Properties predicted by machine learning for materials that may not exist (not simulated directly).

| compound | symmetry | system | functional | remark | formation energy with Fermi level in mid gap [eV] |
|---|---|---|---|---|---|
| ordered Mg0.25Zn0.75O | #8 | substitutional scandium on the zinc site, in the growth limit that most favours this defect | ML-r2SCAN with HSE06 band edges | further charges may be stable | -0.56 |